## (001) Y6ON5 surface (C2/m, #12)
ML-r2SCAN+rVV10 results
surface energy: 1.94 J/m^2

## (113) V14MoAu surface (P4/mmm, #123)
ML-DFT (LDA) results
surface energy: 3.04 J/m^2

## GaAs0.8125Sb0.1875/AlAs on InP(110)
ML-HSE06+SOC results
remark: this method failed a lab check
barrier height for electrons going from the first layer to the second layer: 0.59 eV

## (11-20) Zn2C surface (P-6, #174)
ML-DFT-r2SCAN results
oxygen adsorption energy calculated with the r²SCAN functional: -0.05 eV